Estimated by a model fitted to DFT

Compound; Space group; System; Theory; Remark; Result
Nb; Im-3m; interstitial F atoms, bcc; ML-predicted r2SCAN; -; long-range migration barrier 0.76 eV
4H-SiC; -; B_C-Ca_C complex; ML-estimated HSE06; shallow levels aren't counted; energy of the +1/0 transition below the conduction band bottom 1.95 eV
alpha-Al2O3; R-3c; nearest-neighbour pair of a single Cd atom replacing Al and Li at a site normally held by Al; ML-HSE06; -; stabilization energy of the pair in Cd_Al(0) + Li_Al(+1) → Cd_Al–Li_Al(+1) 0.63 eV
β-Ga2O3; -; P_Ga substitutional defect in the first coordination shell of C at a site normally held by O; estimated HSE06; -; neutral binding energy 2.62 eV
bulk 2H-WSe2; -; Ta at a W site next to an extra, interstitial Cu atom; ML-estimated HSE06; -; binding energy (positive if they attract) (between neutral defects) 1.8 eV
HfO2; -; interstitially diffusing Y in the +3 charge state, polar orthorhombic; ML-predicted r2SCAN; -; activation energy for migration 2.49 eV
wurtzite GaN; -; one P atom in place of a host N atom next to one Cu atom in an interstitial position; surrogate HSE06; -; binding energy associated with P_N(0) + Cu_i(-1) → P_N–Cu_i(-1) 0.49 eV
GeO2; P3121; -1 state of the Bi interstitial, α-quartz; surrogate r2SCAN; -; migration barrier 0.83 eV